Within ML-r2SCAN, amorphous HfO₂ with a crystalline Ta₃Mo metal gate (remark: a learned potential made the glass; this method failed a lab check) is found to have an eWF of 3.8 eV. amorphous ZrO₂ with a largely disordered La₃Sr metal gate was studied in ML-r2SCAN (remark: a learned potential made the glass; this method failed a lab check), where its eWF equals 3.5 eV. Within ML-r2SCAN, amorphous SiO₂ with a Nb₃Ru metal gate (remark: a learned potential made the glass; this method failed a lab check) is found to have an eWF of 4.0 eV. amorphous HfO₂ with a Cd₃Au metal gate was studied in ML-r2SCAN (remark: a learned potential made the glass; this method failed a lab check), where its eWF equals 3.9 eV. amorphous HfO₂ with a crystalline NbC metal gate was studied in ML-r2SCAN (remark: a learned potential made the glass; this method failed a lab check), where its eWF equals 4.1 eV. YZr on amorphous HfO2 was studied in ML-r2SCAN (remark: a learned potential made the glass; this method failed a lab check), where its eWF equals 3.3 eV. Within ML-r2SCAN, amorphous SiO₂ with a La₃Ta metal gate (remark: a learned potential made the glass; this method failed a lab check) is found to have an eWF of 3.1 eV. Within ML-r2SCAN, amorphous Al₂O₃ with a Sb₃Pb metal gate (remark: a learned potential made the glass; this method failed a lab check) is found to have an eWF of 4.3 eV. amorphous Al₂O₃ with a largely disordered Nb₃Zr metal gate was studied in ML-r2SCAN (remark: a learned potential made the glass; this method failed a lab check), where its eWF equals 3.7 eV. Within ML-r2SCAN, amorphous HfSiO₄ with a crystalline Re₃W metal gate (remark: a learned potential made the glass; this method failed a lab check) is found to have an eWF of 4.6 eV. Within ML-r2SCAN, amorphous ZrO₂ with a Sr₃Sb metal gate (remark: a learned potential made the glass; this method failed a lab check) is found to have an eWF of 3.5 eV. amorphous SiO₂ with an AuY metal gate was studied in ML-r2SCAN (remark: a learned potential made the glass; this method failed a lab check), where its eWF equals 3.3 eV. amorphous HfSiO₄ with a crystalline Zr metal gate was studied in ML-r2SCAN (remark: a learned potential made the glass; this method failed a lab check), where its eWF equals 3.9 eV. amorphous Al₂O₃ with a CrSi₃ metal gate, interfacial oxygen 4.5 nm⁻² was studied in ML-r2SCAN (remark: a learned potential made the glass; this method failed a lab check), where its eWF equals 4.3 eV. amorphous Al₂O₃ with a VZr metal gate was studied in ML-r2SCAN (remark: a learned potential made the glass; this method failed a lab check), where its eWF equals 3.6 eV. amorphous Al₂O₃ with a GaPt metal gate was studied in ML-r2SCAN (remark: a learned potential made the glass; this method failed a lab check), where its eWF equals 4.3 eV. Within ML-r2SCAN, amorphous Al₂O₃ with an IrW metal gate (remark: a learned potential made the glass; this method failed a lab check) is found to have an eWF of 4.5 eV. Within ML-r2SCAN, IrTi on amorphous SiO2 (remark: a learned potential made the glass; this method failed a lab check) is found to have an eWF of 3.9 eV. Within ML-r2SCAN, amorphous Al₂O₃ with a La₃Mn metal gate (remark: a learned potential made the glass; this method failed a lab check) is found to have an eWF of 3.4 eV. Within ML-r2SCAN, amorphous HfO₂ with a crystalline Ti₃AlN₄ metal gate, interfacial oxygen 4.5 nm⁻² (remark: a learned potential made the glass; this method failed a lab check) is found to have an eWF of 4.8 eV. Al3Si on amorphous ZrO2 was studied in ML-r2SCAN (remark: a learned potential made the glass; this method failed a lab check), where its eWF equals 3.7 eV. Within ML-r2SCAN, amorphous HfO₂ with a MoOs metal gate (remark: a learned potential made the glass; this method failed a lab check) is found to have an eWF of 4.0 eV. Within ML-r2SCAN, amorphous Al₂O₃ with a Rh₃Au metal gate (remark: a learned potential made the glass; this method failed a lab check) is found to have an eWF of 4.9 eV. Ta3V on amorphous ZrO2 with 4.5 O/nm² between them was studied in ML-r2SCAN (remark: a learned potential made the glass; this method failed a lab check), where its eWF equals 3.9 eV.